Sr3Ga2Sn3 in Cmcm, (151) surface by ML-r²SCAN => direction-averaged surface stress (tensile positive) 0.81 N/m
(10-11)-oriented hexagonal Pt5Mn surface in P-62m by ML-r²SCAN => direction-averaged surface stress (tensile positive) 2.55 N/m
(11-21)-oriented hexagonal Sr3Sm2B6Ru13 surface in P6/mmm by ML-r²SCAN => direction-averaged surface stress (tensile positive) 1.32 N/m
(211)-oriented cubic ZrAuGa2 surface in Im-3m by ML-r²SCAN => direction-averaged surface stress (tensile positive) 2.25 N/m
Ca2Nb2O7 in C2/m, (010) surface by ML-r²SCAN => direction-averaged surface stress (tensile positive) 0.10 N/m
(110)-oriented cubic Sr11In3Ga4 surface in Fm-3m by ML-r²SCAN => direction-averaged surface stress (tensile positive) 0.32 N/m
Ti3B4 in Immm, (112) surface by ML-r²SCAN => direction-averaged surface stress (tensile positive) 2.20 N/m
(10-11)-oriented hexagonal Sr5Pb3 surface in P63/mcm by ML-r²SCAN => direction-averaged surface stress (tensile positive) 0.16 N/m